Estimates, from a fitted model

ML-estimated electrical resistivity [μΩ cm]:
HfZrTaV0.9Pt0.1C4 124
Pb0.99Si0.01 (lead silicide) 26.8
AgSi2Bi3 106
I4mm CeGaAl3 44.8
YbSnIr 108
intermetallic Tm3Rh4Sn4 64
intermetallic LaAl6 19.7
P63/mmc Ta4FeSi8 87